Properties predicted by machine learning for materials that may not exist (not simulated directly).

With ML-r2SCAN, we obtain for ZrBeSiN2 (space group P1, #1) a bulk modulus B of 188 GPa.